Predictions of a model fitted to DFT for real and hypothetical materials

Compound & Method & Remark & Unrelaxed work of separation [J/m²] \\
\hline
Co$_{3}$Ir on an amorphous ZrO$_{2}$ substrate, with 4.5 interfacial O atoms per nm² & ML-r²SCAN & a learned potential made the glass & 2.60 \\
Ir$_{3}$Rh on an amorphous HfO$_{2}$ substrate & ML-r²SCAN & a learned potential made the glass & 1.81 \\
Sn$_{3}$Al on an amorphous HfO$_{2}$ substrate & ML-r²SCAN & a learned potential made the glass & 1.16 \\
crystalline Ti$_{3}$TcN$_{4}$ on an amorphous HfO$_{2}$ substrate, with 2 interfacial O atoms per nm² & ML-r²SCAN & a learned potential made the glass & 3.40 \\
crystalline MoAlC$_{2}$ on an amorphous ZrO$_{2}$ substrate & ML-r²SCAN & a learned potential made the glass & 2.75 \\
Rh$_{3}$Sn on an amorphous ZrO$_{2}$ substrate & ML-r²SCAN & a learned potential made the glass & 1.09 \\
Pt3Cd on amorphous SiO2 & ML-r²SCAN & a learned potential made the glass & 0.43 \\
Al3Cd on amorphous ZrO2 with 2 O/nm² between them & ML-r²SCAN & a learned potential made the glass & 2.68 \\
Hf$_{3}$Bi on an amorphous Al$_{2}$O$_{3}$ substrate & ML-r²SCAN & a learned potential made the glass & 1.40 \\
Sb3Sc on amorphous SiO2 & ML-r²SCAN & a learned potential made the glass & 0.46 \\
Mo$_{3}$Sr on an amorphous SiO$_{2}$ substrate & ML-r²SCAN & a learned potential made the glass & 2.23 \\
crystalline V3ScN4 on amorphous ZrO2 & ML-r²SCAN & a learned potential made the glass & 1.93 \\